Within ML-RPBE, a Sr₂PdBi₂(11-2) slab [C2/m] is found to have an adsorption energy of H by RPBE of 0.16 eV.
The (10-10) surface of In9GeAs8 [P-6m2] was studied in an ML model of the study of adsorption in HSE06+D4 (starting from r2SCAN's structures), where its adsorption energy of Cl by HSE06+D4 equals -0.74 eV.
Within ML-RPBE, a Ca₃In₂Ge₃(100) slab [Pnma] is found to have an adsorption energy of O by RPBE of -1.17 eV.
Within an ML model of the study of adsorption in HSE06 (starting from r2SCAN's structures), the (132) surface of La3PdAg3 [Imm2] is found to have an adsorption energy of OH by HSE06 of -2.16 eV.